{"formula": "CdZn₂Se₃", "sg": "Cmc2₁", "xc": "ML-r2SCAN0", "static dielectric constant ε_0": 9.0}
{"formula": "Zn₂NiO₃", "sg": "Immm", "xc": "ML-PBEsol+U", "static dielectric constant ε_0": 18.9}